Machine-learning estimates for known or invented materials

When a (11-20)-oriented surface of hexagonal NbRbTe2 (space group P63/mmc) is calculated with ML-r²SCAN+rVV10, the surface energy σ is 0.45 J m⁻².
We ran ML-r2SCAN meta-GGA on a (230)-oriented surface of orthorhombic VCuNa2O4 (space group Pmn21) and found that its surface energy σ is 0.41 J m⁻².